{"formula": "Ca₃Cr₂TiO₉", "sg": "Ama2, orthorhombic", "xc": "ML-r2SCAN+U", "bulk modulus [GPa]": 184}
{"formula": "Ta₂FeTe₆Pt", "sg": "C2/m, monoclinic", "xc": "ML-r2SCAN+D4", "bulk modulus [GPa]": 33.1}
{"formula": "GaAsSeS3", "sg": "P1", "xc": "ML-r2SCAN+rVV10", "bulk modulus [GPa]": 26.5}
{"formula": "Ru₃Rh₄Ge₂", "sg": "P4/nmm, tetragonal", "xc": "ML-DFT-r2SCAN", "bulk modulus [GPa]": 263}